Estimated by a model fitted to DFT

Within ML-estimated r²SCAN+rVV10, a Ni3Sn4 (100) (C2/m)/GaP (100) (F-43m) stack (remark: this method failed a lab check: work of separation) is found to have a work of separation of 2.23 J/m².